1. CoAl(110) on ZnWO4(010) (wolframite structure): ML-r2SCAN+rVV10 with HSE06 band edges barrier height ΦBn 0.45 eV
2. Pt3Sn(111) deposited on gallium oxide (100) (β-gallia structure): ML-r2SCAN+rVV10 with HSE06 band edges barrier height ΦBn 1.05 eV
3. W(110) on YOF(0001) (rhombohedral oxyfluoride structure): ML-r2SCAN+rVV10 with HSE06 band edges barrier height ΦBn 2.77 eV
4. zinc(0001) deposited on lithium carbonate (001) (zabuyelite structure): ML-r2SCAN+rVV10 with HSE06 band edges barrier height ΦBn 3.57 eV
5. In(101) on BaO(001) (rock salt structure): ML-r2SCAN+rVV10 with HSE06 band edges barrier height ΦBn 0.90 eV
6. AgMg(110) deposited on potassium bromide (001) (rock salt structure): ML-r2SCAN+rVV10 with HSE06 band edges barrier height ΦBn 1.99 eV
7. bismuth(0001) deposited on zirconia(110) (polar orthorhombic hafnia structure): ML-r2SCAN+rVV10 with HSE06 band edges barrier height ΦBn 2.56 eV
8. gold(111) deposited on potassium bromide (110) (rock salt structure): ML-r2SCAN+rVV10 with HSE06 band edges barrier height ΦBn 3.06 eV
9. cobalt aluminide (110) deposited on silica(100) (rutile structure): ML-r2SCAN+rVV10 with HSE06 band edges barrier height ΦBn 2.83 eV
10. antimony(0001) deposited on magnesium gallate (001) (spinel structure): ML-r2SCAN+rVV10 with HSE06 band edges barrier height ΦBn 1.91 eV
11. ruthenium(0001) deposited on tellurium dioxide (101) (paratellurite structure): ML-r2SCAN+rVV10 with HSE06 band edges barrier height ΦBn 1.83 eV
12. copper(001) deposited on lithium oxide (111) (antifluorite structure): ML-r2SCAN+rVV10 with HSE06 band edges barrier height ΦBn 4.61 eV
13. palladium(001) deposited on magnesium fluoride (101) (rutile structure): ML-r2SCAN+rVV10 with HSE06 band edges barrier height ΦBn 3.79 eV
14. yttrium(0001) deposited on beryllium oxide (10−10) (wurtzite structure): ML-r2SCAN+rVV10 with HSE06 band edges barrier height ΦBn 4.17 eV
15. CuPd(110) deposited on strontium fluoride (111) (fluorite structure): ML-r2SCAN+rVV10 with HSE06 band edges barrier height ΦBn 3.90 eV
16. platinum(001) deposited on TiO2-terminated barium titanate (001) (cubic perovskite structure): ML-r2SCAN+rVV10 with HSE06 band edges barrier height ΦBn 0.52 eV